(131) Ac₃BaSe₂ surface (space group C2/c, #15) by ML-r²SCAN+rVV10 => work function φ 2.4 eV
ScAu4In (space group I-4), (100) surface by ML-DFT-PBEsol => work function φ 4.5 eV
(011̄11) Al₁₅Ca₂Mg₂ surface (space group R3̄m, #166) by ML-DFT-r2SCAN => work function φ 3.8 eV
(001) IrNi₃Sc₂Zn₂ surface (space group I4̄m2, #119) by ML-DFT-r2SCAN => work function φ 4.1 eV
(110) CdIn surface (space group P4/mmm, #123) by ML-r²SCAN+rVV10 => work function φ 4.1 eV
(101̄1) La₂OS₂Se₂Zr₄ surface (space group R3̄m, #166) by ML-DFT-r2SCAN => work function φ 3.1 eV
(112̄1) Cu₂Ga₃La surface (space group P6/mmm, #191) by ML-DFT-r2SCAN => work function φ 3.9 eV
(011̄) B₂La₁₃ surface (space group P1̄, #2) by ML-DFT-r2SCAN => work function φ 2.8 eV
(100) Ca₂Pd₆Te surface (space group C2/m, #12) by ML-DFT-r2SCAN => work function φ 3.9 eV
(100) B₆W₅ surface (space group Cmmm, #65) by ML-DFT-r2SCAN => work function φ 4.6 eV
HfRuGe (space group Pnma), (101) surface by ML-DFT-PBEsol => work function φ 4.0 eV
(013) Ca₃Cd₇Pt₄ surface (space group Immm, #71) by ML-DFT-r2SCAN => work function φ 3.6 eV